Estimates, from a fitted model

ML-estimated dielectric constant ε_∞:
Sr₂GeS₄: 4.71
Ta₂CoS₅: 20.3
Pb₃CoTa₂O₉: 5.7
Nb2CoPb3O9: 6.0
Al₀.₀₆Si₀.₉₄: 12.5
Bi₂NiS₅: 13.5
Sr₀.₉₉Ba₀.₀₁Br₂: 3.05
SmMo₂N₅: 9.2
Al₀.₈Ga₀.₂Cl₃: 2.60
Cs₁₆Ce₂Dy₃GaO₁₈: 3.45
SbF₅ (antimony pentafluoride): 2.03
Ca4S3O13: 2.68
Ni₄Co(ReO₆)₂ (R3̄m): 5.1
ZnGe₀.₆Si₀.₄Sb₂: 15.1
AlGa2N3: 4.73
Ga₂ZrBaSe₆: 6.7
Co₁.₉₆Fe₁.₀₄O₄: 6.0
LiAlSiS₄: 4.34
Li₃TaB₂O₇: 3.10
Fe2Se3O8: 3.91
LiGePO5: 2.86
Lu₀.₉Sm₀.₁VO₄: 3.98
Al₀.₆₃In₀.₃₇N: 4.81
Fe₀.₄₉Cu₀.₅₁Cr₂S₄: 11.4